Surrogate-model predictions

When Ag alloyed with H (T = 450 K) is calculated with ML-r2SCAN meta-GGA, the free energy of segregation to grain boundaries is -0.01 eV.

We ran ML-r²SCAN+rVV10 on Pm-3m ZrIr3(110) on Pmc21 AlGaN2(010) [wurtzite (10-10)] (remark: this method failed a lab check) and found that its work of separation is 2.98 J/m².

When a neutral K vacancy in KAuO (I4/mmm) (K-rich) is calculated with ML-r2SCAN meta-GGA, the defect formation energy is 3.38 eV.

We ran ML-r²SCAN+rVV10 on Ca3P14(0 1 0) surface (P21/c) and found that its ionization energy is 4.91 eV.

We ran ML-PBE0 on CsSm(CO3)2 (C2/c) and found that its electronic permittivity is 2.62.

We ran ML-r²SCAN+rVV10 on Ca2GeS3(0 0 1) surface (Immm) and found that its ionization energy is 4.85 eV.

We ran ML-r²SCAN+rVV10 with HSE06 band edges on TiN(001) on top of matlockite-structured LaOCl(001) and found that its electron barrier is 0.58 eV.

We ran ML-r²SCAN+rVV10 with HSE06 band edges on tetragonal NbP(103) on a hexagonal PrBr3(10-10) substrate (remark: this method failed a lab check; 4f levels left out) and found that its electron barrier is 1.52 eV.

When ZrPd3Pt2(1 3 1) surface (Cmmm) is calculated with ML-r2SCAN meta-GGA, the work function is 4.83 eV.

We ran ML-r²SCAN+rVV10 on Y3Ag3TeS8(10-17) surface (R-3m) (from the bulk band edges) and found that its ionization energy is 5.36 eV.

We ran ML-r2SCAN meta-GGA on AgBiZnO4(1 0 3) surface (Imma) and found that its work function is 5.76 eV.

When amorphous Al2O3-Y2O3-B2O3-SiO2 (26.1 mol% SiO2, 20.9 mol% Y2O3 and 17.4 mol% B2O3, balance Al2O3) is calculated with ML-r²SCAN+rVV10 (remark: a learned potential made the glass), the density is 3.41 g/cm³.

When RbLiTa2TeO8 (P4/mmm) is calculated with ML-r2SCAN meta-GGA, the mean electron mass is 0.61 m_e.

When URuGa5 (P4/mmm) is calculated with ML-r2SCAN meta-GGA, the bulk modulus is 108 GPa.

When V2OF9 (Cm) is calculated with ML-r²SCAN+U, the estimated band gap is 1.54 eV.

When SiTc3As2Ru3 (I-4m2) is calculated with ML-r2SCAN meta-GGA, the plasma frequency is 4.45 eV.